{"compound": "film of Au(100) on Cu3NbSe4(110)", "method": "ML-r2SCAN+rVV10", "remark": "this method failed a lab check", "work of separation [J/m²]": 1.06}
{"compound": "film of WTe2(001) on NbAs(001), lattice match 4", "method": "ML-r2SCAN+rVV10", "remark": "this method failed a lab check", "work of separation [J/m²]": 1.85}
{"compound": "film of Zr(0001) on SnO2(100)", "method": "ML-r2SCAN+rVV10", "remark": "this method failed a lab check", "work of separation [J/m²]": 5.65}
{"compound": "film of Co2AlSi2(01-11) on AlAs(100)", "method": "ML-r2SCAN+rVV10", "remark": "this method failed a lab check", "work of separation [J/m²]": 1.81}
{"compound": "film of TaC(100) on HgCdTe2(100) [zincblende (110)]", "method": "ML-r2SCAN+rVV10", "remark": "this method failed a lab check", "work of separation [J/m²]": 0.72}
{"compound": "film of Sc2C(0001) on rhombohedral MoS2(0001), lattice match 2", "method": "ML-r2SCAN+rVV10", "remark": "this method failed a lab check", "work of separation [J/m²]": 2.06}
{"compound": "film of InGaN2(010) [wurtzite (10-10)] on SrTiO3(100)", "method": "ML-r2SCAN+rVV10", "remark": "this method failed a lab check", "work of separation [J/m²]": 1.79}
{"compound": "P63/mmc PtSn(10-11) on R-3m Ca2PI(10-14), fit 3", "method": "ML-r2SCAN+rVV10", "remark": "this method failed a lab check", "work of separation [J/m²]": 1.38}
{"compound": "film of TaB2(10-12) on V2C(111)", "method": "ML-r2SCAN+rVV10", "remark": "this method failed a lab check", "work of separation [J/m²]": 5.23}
{"compound": "film of NaCl(110) on BiGaO3(001)", "method": "ML-r2SCAN+rVV10", "remark": "this method failed a lab check", "work of separation [J/m²]": 0.65}
{"compound": "film of ZrSi(111) on WC(10-10)", "method": "ML-r2SCAN+rVV10", "remark": "this method failed a lab check", "work of separation [J/m²]": 3.79}
{"compound": "film of Ni2Si(001) on ZrIr3(100)", "method": "ML-r2SCAN+rVV10", "remark": "this method failed a lab check", "work of separation [J/m²]": 5.02}
{"compound": "film of KrF2(101) on BeSiN2(100)", "method": "ML-r2SCAN+rVV10", "remark": "this method failed a lab check", "work of separation [J/m²]": 2.96}
{"compound": "film of LaPd3(110) on PbO(100)", "method": "ML-r2SCAN+rVV10", "remark": "this method failed a lab check", "work of separation [J/m²]": 1.05}
{"compound": "film of PtSe2(0001) on SrBiO3(10-1)", "method": "ML-r2SCAN+rVV10", "remark": "this method failed a lab check", "work of separation [J/m²]": 0.40}
{"compound": "film of Co2MnSi(110) on AuSn(10-11), lattice match 3", "method": "ML-r2SCAN+rVV10", "remark": "this method failed a lab check", "work of separation [J/m²]": 2.53}
{"compound": "P4mm BaTiO3(100) on Fdd2 Au2O3(100)", "method": "ML-r2SCAN+rVV10", "remark": "this method failed a lab check", "work of separation [J/m²]": 1.87}
{"compound": "P-31m Ta2N(10-10) on R-3m RbNdS2(0001)", "method": "ML-r2SCAN+rVV10", "remark": "this method failed a lab check", "work of separation [J/m²]": 0.40}
{"compound": "film of ThGe(100) on ZnSnP2(101)", "method": "ML-r2SCAN+rVV10", "remark": "this method failed a lab check", "work of separation [J/m²]": 1.40}
{"compound": "film of CaIr2P2(10-10) on Al4C3(0001), lattice match 2", "method": "ML-r2SCAN+rVV10", "remark": "this method failed a lab check", "work of separation [J/m²]": 1.28}
{"compound": "Pm-3m MgAg(100) on P6/mmm NdGa2(0001)", "method": "ML-r2SCAN+rVV10", "remark": "this method failed a lab check", "work of separation [J/m²]": 2.41}
{"compound": "film of Ba2HfS4(001) on Ta5N6(10-10)", "method": "ML-r2SCAN+rVV10", "remark": "this method failed a lab check", "work of separation [J/m²]": 1.81}
{"compound": "film of Hf3AlN(021) on Sc5Ge3(0001)", "method": "ML-r2SCAN+rVV10", "remark": "this method failed a lab check", "work of separation [J/m²]": 2.98}
{"compound": "film of CuGaSe2(110) on monoclinic HfO2(11-1)", "method": "ML-r2SCAN+rVV10", "remark": "this method failed a lab check", "work of separation [J/m²]": 0.77}